Output of a DFT surrogate for materials that may not exist (not first-principles results):

| formula | symmetry | method | predicted E$_{gap}$ [eV] |
|---|---|---|---|
| CrSe2 | P63/mmc | ML-DD-r²SCANH with spin-orbit coupling | 0.58 |
| tetragonal Bi$_{2}$Po$_{5}$O$_{13}$ | I$\bar{4}$m2 | ML-DFT-HSE06 | 2.72 |
| trigonal Si$_{2}$As$_{2}$O$_{7}$ | P3 | ML-DFT-HSE06 | 5.98 |
| rhombohedral SrBa$_{2}$O$_{3}$ | R$\bar{3}$m | ML-DD-r²SCANH with spin-orbit coupling | 4.80 |
| monoclinic La$_{10}$GeSb$_{4}$S$_{4}$ | P2$_{1}$ | ML-DFT-HSE06 | 0.00 |
| orthorhombic ZnBeSe$_{2}$ | Pna2$_{1}$ | ML-DFT-HSE06 | 3.71 |
| Y6Si2Te3Se | C2/m | ML-DFT-HSE06 | 0.00 |
| rhombohedral scandium niobate | R3c | ML-DD-r²SCANH with spin-orbit coupling | 5.67 |
| cubic MgNi$_{2}$O$_{4}$ | Fd$\bar{3}$m | ML-DFT-HSE06 | 0.00 |
| orthorhombic Li$_{4}$Cu$_{2}$AsP | Pmn2$_{1}$ | ML-DD-r²SCANH with spin-orbit coupling | 1.20 |
| tetragonal ordered Ba$_{0.5}$Ca$_{0.5}$O$_{2}$ | P4/mbm | ML-DFT-HSE06 | 4.25 |
| trigonal NiPtSe$_{4}$ | P3$_{1}$21 | ML-DFT-HSE06 | 0.09 |
| rhombohedral Cs$_{2}$LiPd$_{3}$RhTe$_{6}$ | R$\bar{3}$m | ML-DFT-HSE06 | 1.17 |
| rhombohedral CaSnF$_{6}$ | R$\bar{3}$m | ML-GW (G0W0 from r²SCAN) | 10.28 |
| dwornikite (NiSO$_{4}$·H$_{2}$O) | - | ML-DFT-HSE06 | 5.69 |
| monoclinic C$_{10}$H$_{16}$B$_{2}$N$_{2}$O$_{2}$ | C2/c | ML-DFT-HSE06 | 5.04 |
| cubic ZrRuIrGa | F$\bar{4}$3m | ML-DFT-HSE06 | 0.08 |
| orthorhombic K$_{2}$CuAsSe$_{4}$ | Fddd | ML-DFT-HSE06 | 1.28 |
| TlS | P63/mmc | ML-DD-r²SCANH with spin-orbit coupling | 0.87 |
| tetragonal TiGaSb$_{2}$ | P4/nmm | ML-DFT-HSE06 | 0.00 |
| monoclinic BaSrTiS$_{4}$ | P2$_{1}$/m | ML-DFT-HSE06 | 3.14 |
| tetragonal Cs$_{2}$BaCe$_{2}$O$_{7}$ | I4/mmm | ML-DFT-HSE06 | 2.81 |
| BaNi3(CO3)4 | P-42m | ML-DFT-HSE06 | 4.94 |
| monoclinic V$_{2}$Te$_{2}$As | P2$_{1}$/m | ML-DFT-HSE06 | 0.00 |
| monoclinic CaY$_{6}$Cr$_{6}$In$_{2}$Bi$_{7}$O$_{36}$ | P2$_{1}$ | ML-DFT-HSE06 | 1.35 |
| tetragonal K$_{2}$Li$_{2}$Mn$_{3}$CoSe$_{6}$ | I$\bar{4}$m2 | ML-HSE06+D3 | 2.22 |
| orthorhombic Cs$_{2}$NiS$_{2}$ | Ibam | ML-DFT-HSE06 | 2.60 |
| monoclinic Sr$_{3}$Y$_{2}$LuB$_{5}$O$_{15}$ | P2$_{1}$/m | ML-DFT-HSE06 | 6.48 |
| LiSiC2 | P-4n2 | ML-DFT-HSE06 | 2.66 |
| triclinic Ga$_{4}$SiGe$_{3}$O$_{14}$ | P1 | ML-DFT-HSE06 | 4.60 |
| cubic CaMg$_{15}$O$_{16}$ | Im$\bar{3}$m | ML-DFT-HSE06 | 6.47 |
| orthorhombic NaAg$_{2}$F$_{3}$ | Pmmn | ML-DFT-HSE06 | 2.05 |